Rough figures, taken from calculations and perturbed at random

approximate HSE06 run on monoclinic ZrO2, N_O-Nb_Zr complex (remark: N_O–Nb_Zr(+6) may not be converged) finished: complex binding energy with E_F at the host's own trapped hole's level = -0.22 eV
approximate HSE06 run on α-quartz SiO2, nearest-neighbour configuration of a single Sn atom replacing Si and interstitial Cu (remark: the host may rearrange around Sn_Si–Cu_i(-1)) finished: +1/-1 charge-state transition energy above the VBM = 3.88 eV
approximate HSE06 run on hexagonal BN, Si_B substitution beside a C atom occupying a N site finished: energy lowering upon pairing, C_N(0) + Si_B(+1) → C_N–Si_B(+1) = 0.26 eV
approximate HSE06 run on alpha-Al2O3, Hf_Al-Hf_Al pair (remark: some electrons of Hf_Al–Hf_Al(-3) may be the host's own; some electrons of Hf_Al(-2) may be the host's own) finished: energy lowering upon pairing, Hf_Al(-2) + Hf_Al(-1) → Hf_Al–Hf_Al(-3) = 2.05 eV